Machine-learning estimates, not calculations

monoclinic HfO2, substitutional Ti on the Hf site in the first coordination shell of a single B atom replacing Hf by ML-estimated HSE06 (remark: shallow levels aren't counted) → ε(-3/-4) measured down from the conduction band edge 0.02 eV